Predictions of a model fitted to DFT for materials that may not exist (not first-principles results)

ML-r²SCAN+rVV10 run on C6H18Br2MnN18O4 in P3 finished: mean electron mass = 15.7 m_e
ML-r²SCAN, quasi-harmonic to first order run on O9TiY4 in #13 finished: mean linear thermal expansion at 300 K by r2SCAN = 7.6 10⁻⁶/K
ML-r²SCAN+rVV10 run on BrS5Y3 in #164 finished: mean linear thermal expansion at 300 K = 14.7 ppm/K
ML-r²SCAN, from the Fermi surface run on Y5Hf6Zn2N12 in I4/mmm finished: mean plasma frequency = 4.26 eV
ML-r²SCAN+rVV10 run on glassy 70.3TiO2·21.6SiO2·8.1Nb2O5 (remark: a learned potential made the glass) finished: formation energy = -3.14 eV/atom
ML-r2SCAN run on Cr4N4Ta in #87, pair of Ta_Cr and Cr_Ta antisite defects, charge: 0 finished: energy to exchange two nearby atoms = 0.54 eV
ML-HSE06 with spin-orbit coupling where it matters, over all directions run on AlNOZn in #29, carriers: electrons finished: mean electron mass = 0.31 m_e
ML-HSE06 with spin–orbit coupling run on CdS0.1875Te0.8125/CdS0.375Te0.625 heterojunction, (001) orientation, at the in-plane lattice constant of CdTe (remark: this method failed a lab check) finished: electron barrier from the first layer into the second = -0.10 eV
ML-r²SCAN+rVV10 run on cubic Ag2O(100)/tetragonal SnO2(100) junction (remark: this method failed a lab check) finished: work of separation = 1.40 J/m²
ML-r²SCAN+rVV10 run on trigonal TiSe2(0001)/rhombohedral RbSmSe2(0001) junction (remark: this method failed a lab check) finished: work of separation = 0.41 J/m²
ML-r²SCAN with HSE06 band edges run on TaCo2Ga on AlN(000-1) (remark: this method failed a lab check) finished: electron barrier = 2.52 eV
ML-r²SCAN+rVV10 run on amorphous Al54Si26Sr20 oxide (remark: a learned potential made the glass) finished: density = 3.13 g/cm³
ML-r²SCAN+rVV10 run on glassy 76.2HfO2·19P2O5·4.8TiO2 (remark: a learned potential made the glass) finished: density = 6.48 g/cm³
ML-r²SCAN+rVV10 run on (010)-oriented CuGeNO surface in #26 finished: ionization energy = 5.45 eV
ML-r²SCAN+rVV10 run on RbTi4N5 in P63/mmc finished: shear modulus = 119 GPa
ML-r²SCAN+rVV10 run on F6MnTe2 in #12 finished: hole mass = 2.68 m_e